Estimates for ideal, clean interfaces

Cmcm ZrSi₂ (010) on top of Pnma Cr₃C₂ (100) / estimated r2SCAN+rVV10 / separation work 4.34 J/m^2
I4/mmm NbGa₃ (001) on top of I4/mmm Mn₂Au (001) / estimated r2SCAN+rVV10 / separation work 2.95 J/m^2
I4/mcm W₅Si₃ (101) on top of P6₃/mmc Mo₂GaC (0001) / estimated r2SCAN+rVV10 / separation work 5.13 J/m^2
Pm-3m Cu₃Au (100) on top of I-42m Cu₂CdGeSe₄ (001) / estimated r2SCAN+rVV10 (remark: this method failed a lab check: work of separation) / separation work 1.67 J/m^2